Neural-network predictions (not calculations).

ML-HSE06 on a learned potential's paths run on ordered ZnTe0.5Se0.5 (P-4m2), Zn vacancy (V_{Zn}) diffusion, ion charge: 2, path: the easiest finished: migration barrier = 1.09 eV
ML-r2SCAN on a learned potential's paths run on ZrTeO4 (P42/mnm), O migration by the vacancy mechanism, charge: -2, path: the easiest finished: migration barrier = 0.69 eV